Task: estimate the ML-r²SCAN result for the (20-1) Gd7YGa8O24 surface (No. 8) (from the bulk band edges).
Answer: ionization energy 6.96 eV